Pa3Te2SeN3 in Pnma, C on N's site by an ML model of the study of a defect (r2SCAN, against HSE06's band edges) (remark: further charges may be stable) → defect formation energy for a midgap Fermi level, minimized over the allowed atomic chemical potentials 1.46 eV